Estimated by a model fitted to DFT

Mo (110)/HfB₂ (10-11) by ML-estimated r²SCAN+rVV10 → work of interfacial separation 4.9 J/m^2
KGa₃ (112)/Ca₂AsI (10-14) by ML-estimated r²SCAN+rVV10 → work of interfacial separation 0.72 J/m^2
ZrAl₃ (001)/ZnAs₂ (100) by ML-estimated r²SCAN+rVV10 (remark: this method failed a lab check: work of separation) → work of interfacial separation 1.32 J/m^2
Pt (110)/orthorhombic SrZrO₃ (101) by ML-estimated r²SCAN+rVV10 (remark: this method failed a lab check: work of separation) → work of interfacial separation 2.22 J/m^2
Nb₃Sn (111)/CaO₂H₂ (0001) by ML-estimated r²SCAN+rVV10 (remark: this method failed a lab check: work of separation) → work of interfacial separation 0.91 J/m^2
Y(0001) on Ti-ended Ti2AlN(0001) (211 MAX structure) by ML-estimated r²SCAN+rVV10 (remark: this method has passed no lab check, and failed one on pairs that react) → work of separation (WoS) 3.31 J/m^2
NiB (111)/TbHg (110) by ML-estimated r²SCAN+rVV10 → work of interfacial separation 2.82 J/m^2
Sc (0001)/Ti-ended Ti₂SC (0001) by ML-estimated r²SCAN+rVV10 (remark: this method has passed no lab check, and failed one on pairs that react) → work of separation (WoS) 3.37 J/m^2
SrPd₂ (111)/Cr₂AlC (0001) by ML-estimated r²SCAN+rVV10 → work of interfacial separation 2.8 J/m^2
HfSiS (001)/V₃Sb (111) by ML-estimated r²SCAN+rVV10 → work of interfacial separation 1.82 J/m^2
I-42d CuBS2(110) on R-3m LiCoO2(10-14) by ML-estimated r²SCAN+rVV10 → work of interfacial separation 0.57 J/m^2
TbAs (100)/LaOF (100) by ML-estimated r²SCAN+rVV10 (remark: this method failed a lab check: work of separation) → work of interfacial separation 0.82 J/m^2
P6/mmm ZrB2(10-11) on F-43m YNiSb(110) by ML-estimated r²SCAN+rVV10 (remark: this method failed a lab check: work of separation) → work of interfacial separation 2.52 J/m^2
Ti₂Se (100)/InSe (0001) (P-6m2) by ML-estimated r²SCAN+rVV10 (remark: this method failed a lab check: work of separation) → work of interfacial separation 1.61 J/m^2
rhombohedral Ga₂O₃ (10-11)/RbBr (100) by ML-estimated r²SCAN+rVV10 → work of interfacial separation 0.45 J/m^2
NdS₂ (010)/ZnAl₂O₄ (100) by ML-estimated r²SCAN+rVV10 → work of interfacial separation 1.85 J/m^2
ScRh₃ (100)/InTe (111) by ML-estimated r²SCAN+rVV10 → work of interfacial separation 2.63 J/m^2
Fm-3m Co2FeGa(100) on Fd-3m LaMg2(100) by ML-estimated r²SCAN+rVV10 → work of interfacial separation 3.01 J/m^2
LuRh₂ (100)/Nb₅N₆ (10-10) by ML-estimated r²SCAN+rVV10 → work of interfacial separation 4.19 J/m^2
orthorhombic BaTiO₃ (010)/KMgF₃ (100) by ML-estimated r²SCAN+rVV10 → work of interfacial separation 0.87 J/m^2
P63/mcm Zr5Si3(0001) on P6/mmm MgB2(0001) by ML-estimated r²SCAN+rVV10 → work of interfacial separation 5.02 J/m^2
Cu₂ZnSnS₄ (100)/Na₂HgO₂ (001) by ML-estimated r²SCAN+rVV10 → work of interfacial separation 0.22 J/m^2
CaHI (001)/GaP (111)B by ML-estimated r²SCAN+rVV10 → work of interfacial separation 0.23 J/m^2
R-3m SrSn2As2(0001) on P63mc Ru7B3(0001) by ML-estimated r²SCAN+rVV10 → work of interfacial separation 2.66 J/m^2